# Output of a DFT surrogate for possibly hypothetical materials

## orthorhombic Zn4BiScTi4O15 (Cmmm, orthorhombic)
ML-r2SCAN shifted to the HSE06 gap results
efficiency of an ideal solar cell 0.5 μm thick by direct absorption: 0 %